Values estimated by a neural network (not simulated directly):

crystal & theory & remark & formation energy per atom [eV atom⁻¹] \\
\hline
glassy Zn₀.₈₁Ti₀.₁₉O₁.₁₉ & ML-r2SCAN+rVV10 & a learned potential made the glass & -2.0 \\
glassy Co₇Ni₃P₁₉Si₇₁ & ML-r2SCAN meta-GGA & a learned potential made the glass & 0.1 \\
amorphous Si79Hf11Sr10 oxide & ML-r2SCAN+rVV10 & a learned potential made the glass & -3.1 \\
glassy In₀.₅Ga₀.₄₄B₀.₀₆O₁.₅ & ML-r2SCAN+rVV10 & a learned potential made the glass & -1.9 \\
glassy Ge₃₅Se₄₆Si₁₉ & ML-r2SCAN+rVV10 & a learned potential made the glass & -0.1 \\
amorphous In47Sn36Ge17 oxide & ML-r2SCAN+rVV10 & a learned potential made the glass & -1.8 \\
glassy Mg₀.₄₈Ti₀.₃₉Si₀.₀₉Pb₀.₀₄O₁.₄₈ & ML-r2SCAN+rVV10 & a learned potential made the glass & -3.1 \\
glassy Al₂₂S₆Se₇₂ & ML-r2SCAN+rVV10 & a learned potential made the glass & -0.4 \\